Surrogate-model predictions

monoclinic HfO2 [P21/c, monoclinic], W–Na complex (W_Hf–Na_Hf)
functional: estimated HSE06 hybrid DFT
remark: shallow levels aren't counted
transition level above valence band (-3/-4): 5.67 eV